Estimates, from a fitted model

Columns: ML-estimated band gap E_g [electronvolts]; ML-estimated formation enthalpy [eV atom⁻¹]
B₀.₉₈In₀.₀₂ | 1.64, -0.05
KSiAgHgS4 | 2.41, -0.71
CdPZn | 0.94, -0.21
KO₁₂Si₂V₃ | 2.56, -2.61
Ho₂Te₀.₄W₀.₆O₆ | 3.64, -3.09
Ba₃Cu₆Fe₃O₁₄ | 1.31, -1.62
Eu2HoNbO7 | 3.26, -3.49
C₀.₉₄Au₀.₀₆ | 1.56, 0.24
CdSb₀.₉₂S₀.₀₈ | 0.50, -0.11
Y3W(ClO2)3 | 3.67, -3.11
KLuO₆Se₂ | 5.02, -1.98
Rb₀.₂Li₀.₈YbF₄ | 5.58, -3.93
Na₀.₁K₁.₉S | 2.47, -1.32
Al₀.₇Ga₀.₃P | 2.44, -0.71
Rb₂TiCu₁.₉₈Ag₀.₀₂S₄ | 2.20, -1.19
AgLa0.99Gd0.01SiS4 | 3.31, -1.36
Bi₃CsHg₃S₉Tl₂ | 1.72, -0.43
Fm-3m Cs2SnI5.46Cl0.54 | 1.28, -1.12
Cs₆NiO₁₀Te₂ | 3.02, -1.63
Cr₂Li₃Sb₃Se₁₂ | 0.74, -0.62
Cr₂Mg₂O₁₂Ru₃Zn | 0.85, -1.93
LiBi3PbSe6 | 0.35, -0.48
Sr₂Fe₀.₉₄Cr₀.₀₆ClO₃ | 2.15, -2.69
Cd₀.₉₂₆Al₀.₀₆₆Te₀.₂₅₂S₀.₇₅₆ | 1.98, -0.72